# A fitted model's guesses for real and hypothetical materials (not simulated directly)

When Zr9V4S (P63/mmc) is calculated with ML-DFT-r2SCAN, the bulk resistivity at room temperature is 256 micro-ohm cm.

When the monoclinic SrNi(SO4)2(11-2) surface (C2/m, #12) is calculated with ML-r2SCAN+U, the ionization potential is 7.64 eV.

We ran ML-r2SCAN+rVV10 on triclinic C32H28N2O6S2 (P-1, #2) and found that its effective mass of a hole (m*_h) is 8.7 m_e.

We ran ML-DFT-HSE06 on orthorhombic Cs2SnAs2 (Ibam, #72) and found that its high-frequency dielectric constant ε_∞ is 5.68.

When the monoclinic Hf3ThN2(111) surface (Pm, #6) is calculated with ML-DFT-r2SCAN, the E_surf is 1.75 J/m^2.

We ran ML-DFT-r2SCAN on Zn2SiS4 (I-4) and found that its high-frequency dielectric constant ε_∞ (r2SCAN) is 5.33.

When Sr4Ti4O11 (P4/mmm) is calculated with ML-DFT-HSE06, the predicted E_g is 0.00 eV.

When tetragonal Ac4Pd2ThTe8 (I-4, #82) is calculated with ML-r2SCAN+rVV10, the bulk modulus is 55 GPa.